formula  symmetry  method  Curie-Weiss temperature θ_CW [K]
FeNi₃Sn₂  P4/mmm  ML-r2SCAN  479